Machine-learning estimates, not calculations

ML-estimated r2SCAN+rVV10 gives the interface between K(110) and La-terminated X1 oxyorthosilicate-structured La2SiO5(010) (remark: this method failed a lab check: a work of adhesion's change between two substrates) an interface separation energy of 0.42 J/m². ML-estimated r2SCAN+rVV10 predicts that P6_3/mmc Ta2GaC(0001) grown on P6_3/mmc Pt2B(0001) has a work of separation per unit area of 5.33 J/m².